Estimates from a network trained on simulations for real and hypothetical materials:

ML-r²SCAN+rVV10 run on Ti₀.₆₄Al₀.₁₆Zr₀.₁₁Si₀.₀₉O₁.₄N₀.₃₅ glass (remark: a learned potential made the glass) finished: modulus of elasticity in tension = 143 GPa
ML-r²SCAN+rVV10 run on Ag₂₆Te₆₇Se₇ glass (at.%) (remark: a learned potential made the glass) finished: modulus of elasticity in tension = 30.3 GPa
ML-r²SCAN+rVV10 run on La₂O₃–TiO₂–Nb₂O₅ glass (65 mol% La₂O₃, 29.1 mol% TiO₂, 6 mol% Nb₂O₅) (remark: a learned potential made the glass) finished: modulus of elasticity in tension = 84 GPa
ML-r²SCAN+rVV10 run on Sn₆Ge₂₁Se₇₃ glass (at.%) (remark: a learned potential made the glass) finished: modulus of elasticity in tension = 14.4 GPa
ML-r²SCAN+rVV10 run on amorphous Si87Mg13 oxynitride with 11% N (remark: a learned potential made the glass) finished: modulus of elasticity in tension = 87 GPa
ML-r²SCAN+rVV10 run on Y₂O₃–Al₂O₃–HfO₂ glass (83 mol% Y₂O₃, 5.7 mol% Al₂O₃, 11.3 mol% HfO₂) (remark: a learned potential made the glass) finished: modulus of elasticity in tension = 115 GPa
ML-r²SCAN+rVV10 run on Ge₁₀Se₄₈S₄₂ glass (at.%) (remark: a learned potential made the glass) finished: modulus of elasticity in tension = 11.0 GPa
ML-r²SCAN+rVV10 run on Al₅Si₄Sb₇₄Se₁₇ glass (at.%) (remark: a learned potential made the glass) finished: modulus of elasticity in tension = 31.3 GPa